Surrogate-model predictions for known or invented materials:

ML-r2SCAN gives the interface between Y₅Si₃ and 4H-SiC(0001) a γ_int of 1.52 J/m^2.